Output of a DFT surrogate.

Ru in hcp Co at 650 K by ML-DFT (r2SCAN) => free energy of segregation to grain boundaries -0.20 eV
amorphous 88.8SiO₂·7Sc₂O₃·4.3TiO₂ by an ML model of a learned potential => density 2.30 g/cm³
LaSe/Si(001) stack, with interfacial Bi by ML-r²SCAN with HSE06 band edges (remark: this method failed a lab check) => electron barrier 0.46 eV
HoAu2O4 [C2/c] by ML-DFT (r2SCAN) (remark: 4f levels left out) => estimated band gap 0.72 eV
crystalline Pb₃ZrC₄/a-Al₂O₃ stack, interfacial oxygen 4.5 nm⁻² by ML-DFT (r2SCAN) (remark: a learned potential made the glass; this method failed a lab check) => effective work function 4.24 eV
ZrF₄ [P2₁/c], oxygen on the fluorine site (O_F) by ML-hybrid DFT (HSE06) (remark: further charges may be stable) => transition level above valence band (+1/0) 1.84 eV
HfCl3 [P63/mcm] by ML-hybrid DFT (HSE06) => estimated band gap 0.43 eV
KIn₃As₂S₂ [P4̄m2], at 300 K by ML-r²SCAN+rVV10 => isotopically pure lattice thermal conductivity 2.85 W/(m K)
film of RuAl(110) on HfSiO₄(100) by ML-r²SCAN+rVV10 with HSE06 band edges => electron barrier 2.71 eV
(210)-oriented BaSrNbNO₃ surface [P1̄], from the bulk band edges by ML-DFT (r2SCAN) => ionization energy 4.63 eV
(112̄6)-oriented Hf₃TiAl₆Ni₂ surface [P312] by an ML model of the study of adsorption in HSE06+D4 (starting from r²SCAN's structures) => adsorption energy of H by HSE06+D4 -1.20 eV
(102̄)-oriented SrMg₂Nb₁₂O₃₃ surface [P1̄], from the bulk band edges by ML-hybrid DFT (HSE06) => ionization energy 8.24 eV